Estimates from a network trained on simulations for possibly hypothetical materials:

* Ra₂BaSe₃ (P-3m1, trigonal): ML-r2SCAN+rVV10 shifted to the HSE06 gap ordinary-ray index of refraction at a wavelength of 589 nm 2.28
* ReTc2Ge3 (I41md): ML-DFT-r2SCAN bulk modulus −V(∂P/∂V) 215 GPa